Surrogate-model predictions for possibly hypothetical materials (not calculations).

CeSm3Ti4As4O8 (R3m)
functional: ML-HSE06
remark: 4f levels left out
predicted band gap E_g: 0.0 eV

Mg₃Ga₁₉Mo₃Rh₂ (P3̄1m), (0001) surface
functional: an ML model of the study of adsorption in HSE06 (starting from r2SCAN's structures)
chlorine adsorption energy calculated with the HSE06 hybrid functional: -1.4 eV

titanium-niobium-yttrium metallic glass (62 at.% Ti, 36 at.% Nb and 2 at.% Y)
functional: ML-r2SCAN
remark: a learned potential made the glass
density ρ: 6.0 g cm⁻³

NiAl₂F₈ (P2₁/c), substitutional O impurity at the F site (O_F)
functional: ML-r2SCAN with HSE06 band edges
remark: further charges may be stable
charge-state transition level (0/-) referenced to the VBM: 3.6 eV

TiCrRe₂ (Fm3̄m), neutral Cr vacancy (V_Cr), Cr-rich
functional: ML-r2SCAN
defect formation enthalpy ΔH_f: 2.9 eV

amorphous Sn60Mg21Zn10In9 oxide
functional: ML-r2SCAN
remark: a learned potential made the glass
ε_s: 14

PdTi on amorphous HfSiO4 with 7 O/nm² between them
functional: ML-r2SCAN
remark: a learned potential made the glass
unrelaxed W_sep: 2.4 J m⁻²

V(110) on top of α-cristobalite-structured SiO₂(111)
functional: ML-r2SCAN+rVV10 with HSE06 band edges
φ_Bn: 3.7 eV

Ag2BeSiTe4 (I-4), (120) surface
functional: an ML model of the study of adsorption in HSE06 (starting from r2SCAN+rVV10's structures)
oxygen adsorption energy calculated with the HSE06 hybrid functional: 0.1 eV

Fm3̄m VH₂(111) on P6₃/mmc Li₃As(0001), coincidence cell 2
functional: ML-r2SCAN+rVV10
remark: this method failed a lab check
work of separation (WoS): 0.6 J m⁻²

Ni₂TeO₃ (C2/c)
functional: ML-r2SCAN+U
heat of formation: -0.9 eV atom⁻¹

Pt3Te4 on InGaP2(001)
functional: ML-r2SCAN with HSE06 band edges
remark: this method failed a lab check
φ_Bn: 1.1 eV

Ga₀.₀₆₂₅In₀.₉₃₇₅P/Ge₀.₈₇₅Si₀.₁₂₅ heterojunction, (001) orientation, at the in-plane lattice constant of InP
functional: ML-HSE06 with spin–orbit coupling
remark: this method failed a lab check
valence band discontinuity ΔE_v (positive if higher in In₀.₉₃₇₅Ga₀.₀₆₂₅P): -1.0 eV

Y₃ZrN₄ (Pm3̄m), (221) surface
functional: ML-r2SCAN
vacuum work function: 2.1 eV

amorphous aluminum-indium-selenium (73 at.% Al, 23 at.% In and 4 at.% Se)
functional: ML-r2SCAN+rVV10
remark: a learned potential made the glass
Young's modulus: 65 GPa

Cs₃Cr₂In₃Sn₃Se₁₃ (P1̄)
functional: ML-r2SCAN+rVV10
hole effective mass: 7 mₑ

SbAs₃Se₆ (P2₁/m), substitutional Si impurity at the As site (Si_As)
functional: ML-r2SCAN+rVV10 with HSE06 band edges
remark: further charges may be stable
charge-state transition level (0/-) referenced to the VBM: 0.3 eV

Fm3̄m Al(111)/C2/m Ga₄GeO₈(201̄) Schottky contact
functional: ML-r2SCAN+rVV10 with HSE06 band edges
remark: this method failed a lab check
φ_Bn: 0.0 eV

Ag16Ga7SbB8S32 (I-4), (132) surface
functional: ML-r2SCAN+rVV10
ionisation energy: 5.6 eV

HfV₃C₂As₂ (P3m1), (0001) surface
functional: ML-LDA
surface formation energy: 1.8 J m⁻²

HoAgS₂ (Pnma)
functional: ML-r2SCAN
CBM effective mass: 0.8 mₑ

crystalline RuW/a-ZrO₂ stack, interfacial oxygen 4.5 nm⁻²
functional: ML-r2SCAN
remark: a learned potential made the glass; this method failed a lab check
effective work function: 4.5 eV

BiMg₂TaO₆ (R3)
functional: ML-r2SCAN+U, with HSE06's ε∞
ε(0): 27

amorphous Se93Y4Al3 oxynitride with 93% N
functional: ML-r2SCAN with HSE06's shift
remark: a learned potential made the glass; this method failed a lab check
predicted Tauc gap: 2.8 eV

AsTeSe (P1), (100) surface
functional: ML-r2SCAN+rVV10
ionisation energy: 5.0 eV

LaHfSbO₆ (P312)
functional: ML-r2SCAN
high-frequency dielectric constant ε_∞: 3.8

ordered In₀.₀₆₂₅Ga₀.₉₃₇₅Br₃ (Cm), (110) surface
functional: ML-r2SCAN+rVV10
surface formation energy: 0.1 J m⁻²

Y3AgSiSe7 (P63), (11-20) surface, from the bulk band edges
functional: ML-HSE06
ionisation energy: 5.2 eV

ordered NiSe₀.₅S₀.₅ (Cmm2)
functional: ML-r2SCAN
predicted band gap E_g: 0.0 eV

ordered Cd₀.₅Mg₀.₅O (I4̄2d), antisite O on the Cd sublattice (O_Cd)
functional: ML-r2SCAN+rVV10 with HSE06 band edges
remark: further charges may be stable
charge-state transition level (+/0) referenced to the VBM: 1.1 eV

Au₃Ir₂RhIn₃ (P6̄2m)
functional: ML-r2SCAN
shear modulus: 42 GPa

ZnTa2O5 (Amm2), (502) surface
functional: ML-r2SCAN
vacuum work function: 3.9 eV